## CuGeCl6 (R-3), (10-11) surface, from the bulk band edges
ML-r²SCAN results
E_vac − E_VBM: 7.40 eV

## BaAs2O6 (10-11) surface (P-31m), from the bulk band edges
ML-HSE06 results
E_vac − E_VBM: 8.57 eV

## TeSe2O5 (110) surface (C2/c), from the bulk band edges
ML-r²SCAN+rVV10 results
E_vac − E_VBM: 6.21 eV

## Cs7RbCa8Nd8Te24 (C2/c), (11-1) surface, from the bulk band edges
ML-r²SCAN results
remark: 4f levels left out
E_vac − E_VBM: 4.38 eV

## CrSrF5 (11-2) surface (C2/c), from the bulk band edges
ML-r²SCAN+U results
E_vac − E_VBM: 6.88 eV

## Mo3La4O12 (01-2) surface (P-1), from the bulk band edges
ML-r²SCAN+U results
E_vac − E_VBM: 4.37 eV

## Zn8MgNa14Si7O30 (010) surface (Pna2_1), from the bulk band edges
ML-HSE06 results
E_vac − E_VBM: 5.89 eV

## AgCaAs (10-10) surface (P6_3/mmc), from the bulk band edges
ML-r²SCAN results
E_vac − E_VBM: 2.99 eV

## PbBe2SiP4 (100) surface (I-4), from the bulk band edges
ML-r²SCAN results
E_vac − E_VBM: 5.16 eV

## Zr2PbO6 (010) surface (C2/m), from the bulk band edges
ML-HSE06 results
E_vac − E_VBM: 7.82 eV

## Rb2GeO3 (100) surface (Cmc2_1), from the bulk band edges
ML-r²SCAN results
E_vac − E_VBM: 3.76 eV

## In2CrPa2LaO12F (11-2) surface (P2_1/c), from the bulk band edges
ML-r²SCAN results
E_vac − E_VBM: 7.03 eV